Machine-learning estimates, not calculations

ML-predicted HSE06 gives Mo on Hf's site next to interstitial Li in monoclinic HfO2 a pair binding energy at total charge +2 of -0.1 eV.